Estimates for ideal, clean interfaces

compound & theory & remark & W_sep [J/m^2] \\
\hline
PtIn2(111)/AgCl(100) & ML-r²SCAN+rVV10 & this method failed a lab check: work of separation & 0.93 \\
Nb6C5(11-1)/Ca(111) & ML-r²SCAN+rVV10 & - & 2.43 \\